Q: What does ML-r²SCAN+SOC give for stephanite (Ag5SbS4)?
A: The conduction-band spin splitting Δ_c is 0 meV.

Q: What does ML-r²SCAN shifted to the HSE06 gap give for In2H2SeTe [P-3m1]?
A: The refractive index n (λ = 589 nm) is 3.2.